Calculated results with some random noise added

approximate HSE06 run on wurtzite GaN, complex of a C_Ga substitution and a Mn atom occupying a Ga site finished: fixed-charge binding energy (q = +1) = 0.44 eV
approximate HSE06 run on θ-Al2O3, N occupying one O site directly beside the O vacancy finished: pair binding energy for a Fermi level at the conduction band's bottom = 0.07 eV